{"formula": "monoclinic As2S3(010) with a tetragonal WSi2(001) overlayer", "xc": "ML-r2SCAN+rVV10 with HSE06 band edges", "remark": "this method failed a lab check", "p-type SBH [eV]": 1.34}
{"formula": "rhombohedral MgB9N(0001) with a tetragonal Hf5Te4(110) overlayer", "xc": "ML-r2SCAN+rVV10 with HSE06 band edges", "remark": "this method failed a lab check", "p-type SBH [eV]": 1.34}
{"formula": "Al3OsZr2", "sg": "No. 194", "xc": "ML-DFT-r2SCAN", "saturation magnetic polarisation J_s [T]": 0.094}
{"formula": "Na2S2O7", "sg": "P-1", "xc": "ML-DFT-r2SCAN", "m*_DOS (electrons) [m₀]": 0.57}
{"formula": "ScVAsC", "sg": "P-3m1", "xc": "ML-DFT-r2SCAN", "density of states at the Fermi energy [per eV per atom]": 0.448}
{"formula": "Rb3Nd3Mg2HgS9", "sg": "Cm", "xc": "ML-r2SCAN+rVV10 shifted to the HSE06 gap", "remark": "4f levels left out", "predicted optical absorption onset relative to E_g [eV]": 0.251}
{"formula": "Au2Ga4Sc2SnZr3", "sg": "No. 12", "xc": "ML-DFT-r2SCAN", "remark": "probably metallic, and in good metals electrons carry most of the heat", "minimum lattice thermal conductivity [W m-1 K-1]": 0.789}
{"formula": "CS2", "sg": "No. 4", "xc": "ML-r2SCAN+rVV10 and r2SCAN", "largest squared electromechanical coupling coefficient for thickness vibration [%]": 0.04}
{"formula": "B6BrH12K3Se4", "sg": "No. 186", "case": "at 300 K", "xc": "ML-DFT-r2SCAN", "κ-weighted median phonon relaxation time [ps]": 4.9}
{"formula": "Pt2ScSr2", "sg": "No. 139", "xc": "ML-DFT-r2SCAN", "Poisson's ratio (μ)": 0.328}
{"formula": "As8Mg3ZnZr4", "sg": "No. 83", "xc": "ML-r2SCAN+rVV10", "ε″ (interband, 5 eV)": 11.2}
{"formula": "Mg2O9SnSr2Te", "sg": "No. 2", "xc": "ML-r2SCAN+rVV10", "modulus of elasticity [GPa]": 147}
{"formula": "Co2TiV", "sg": "No. 123", "xc": "ML-DFT-r2SCAN", "stiffness matrix element C44 [GPa]": 106.8}
{"formula": "Hf2Ti6N7", "sg": "Fm-3m", "xc": "ML-DFT-r2SCAN", "cell volume per atom [A^3/atom]": 10.6}
{"formula": "Pr2Al4Zn5Fe8Ni14", "sg": "P312", "xc": "ML-DFT-r2SCAN", "remark": "4f moments left out", "saturation magnetic polarisation J_s [T]": 0.652}
{"formula": "In4Sb3P", "sg": "P-43m", "xc": "ML-DFT-HSE06", "electronic polarisability [Å³ per formula unit]": 49.1}
{"formula": "Bi6O13Sr4", "sg": "No. 38", "xc": "ML-r2SCAN shifted to the HSE06 gap", "refractive index in the long-wavelength limit": 2.18}
{"formula": "Cu2GeS2Se2Zn", "sg": "No. 5", "case": "(100) facet", "xc": "ML-DFT-r2SCAN", "predicted surface band gap [eV]": 0.50}
{"formula": "Al5Ca4InMg", "sg": "No. 187", "xc": "ML-DFT-r2SCAN", "best-axis ρλ [×10⁻¹⁶ Ω m²]": 20.3}
{"formula": "GeO8Ti3", "sg": "No. 21", "case": "silicon on the titanium site (Si_Ti), in the growth that favours it most", "xc": "ML-r2SCAN with HSE06 band edges", "remark": "further charges may be stable", "defect formation energy at the valence band maximum (q = +2) [eV]": -0.41}
{"formula": "PtRu2RhB", "sg": "Pnnm", "xc": "ML-DFT-r2SCAN", "total DOS at the Fermi energy calculated with SOC [per eV per atom]": 0.92}
{"formula": "AlCoHfIr", "sg": "No. 216", "xc": "ML-DFT-r2SCAN", "atomization energy per atom with SOC [eV per atom]": 6.05}
{"formula": "La2Ni9Ti", "sg": "No. 123", "xc": "ML-DFT-r2SCAN", "maximum ρλ over the transport axes [×10⁻¹⁶ Ω m²]": 27.4}
{"formula": "Au3Mo", "sg": "No. 129", "xc": "ML-DFT-r2SCAN", "cohesive energy per atom [eV per atom]": 3.94}